Machine-learning estimates (not calculations)

With ML-r2SCAN+rVV10 with HSE06 band edges, we obtain for single-layer WSi2N4 in contact with Ta2Se (remark: this method failed a lab check) an electron barrier of 0.84 eV. With ML-r2SCAN+rVV10 with HSE06 band edges, we obtain for monolayer MoSi2N4 on Al(111) (remark: this method failed a lab check) an electron barrier of 0.24 eV. With ML-r2SCAN+rVV10 with HSE06 band edges, we obtain for single-layer PdS2 in contact with NiSi2(111) (remark: this method failed a lab check) an electron barrier of 0.69 eV. Calculations on single-layer GaTe in contact with Fe(100) with ML-r2SCAN+rVV10 with HSE06 band edges (remark: this method failed a lab check) yield an electron barrier of 0.70 eV.